Values estimated by a neural network for real and hypothetical materials (not calculations):

ML-r2SCAN meta-GGA run on ScFeB4 [Pbam] finished: transport spin polarization P_t = 11 %